Properties predicted by machine learning (not calculations)

Calculations on a Cl substitutional on O in SrCa₄O₅ in C2/m, #12 (in the growth limit that most favours this defect) with ML-r²SCAN with HSE06 band edges (remark: further charges may be stable) yield a formation energy ΔEf with the Fermi level at the center of the bandgap of 0.5 eV.